# Learned estimates of DFT results for real and hypothetical materials (not simulated directly)

When La₃Ni₂Ge₂Pd₃Pt₂ (space group P4/mmm) is calculated with ML-DFT-r2SCAN, the optical reflectivity R at 633 nm is 50.5 %.
When Fe₄Cu₂AlGe (space group P-4m2) is calculated with ML-DFT-r2SCAN, the optical reflectivity R at 633 nm is 55.0 %.